Estimates for ideal, clean interfaces

With ML-r²SCAN+rVV10, we obtain for ThRh3 (100) on top of cubic La (110) a work of separation W_sep of 4.49 J/m2.
With ML-r²SCAN+rVV10, we obtain for Pm-3m TmAu(100) on R-3 Mo3Te4(10-11) a work of separation W_sep of 2.31 J/m2.
With ML-r²SCAN+rVV10, we obtain for Mo2C (010) on top of Ca2Si (001) (remark: this method failed a lab check: work of separation) a work of separation W_sep of 2.46 J/m2.
With ML-r²SCAN+rVV10, we obtain for VB (010) on top of CuAu3 (100) a work of separation W_sep of 4.05 J/m2.